At the ML-r²SCAN+rVV10 level, Nb3H5N9 in P-1 shows a ΔEf of -0.53 eV/atom.

According to ML-DFT (r2SCAN), crystalline Hf₃Nb/Al₂O₃, interfacial oxygen 2 nm⁻² (remark: a learned potential made the glass; this method failed a lab check) has an effective work function of the metal on the dielectric of 3.68 eV.